Machine-learning estimates, not calculations

* Pt5Se4(001)/Ag2O(110) stack: ML-r²SCAN+rVV10 (remark: this method failed a lab check: work of separation) interfacial work of separation 1.4 J m-2
* Ti2AlC(0001)/Tl(0001) stack: ML-r²SCAN+rVV10 interfacial work of separation 2.4 J m-2